Surrogate-model predictions

Task: estimate the ML-estimated r²SCAN+rVV10 result for a film of LuIr2(100) on Sc4C3(100) (remark: this method failed a lab check: work of separation).
Answer: W_sep 3.56 J m-2

Task: estimate the ML-estimated r²SCAN+rVV10 result for a film of ZrCoBi(110) on GaSb(110).
Answer: W_sep 2.17 J m-2